| crystal | space group | case | functional | diffusion energy barrier [eV] |
|---|---|---|---|---|
| FePtInO5 | R3m, No. 160 | vacancy-mediated O self-diffusion, ion charge: -2, path: the easiest | ML-r2SCAN+U on a learned potential's paths | 1.37 |